Compound & Method & Remark & Predicted Tauc optical gap [eV] \\
\hline
melt-quenched amorphous Ta0.87Si0.08La0.05O2.41 & ML-r²SCAN with HSE06's shift & a learned potential made the glass; this method failed a lab check & 4.74 \\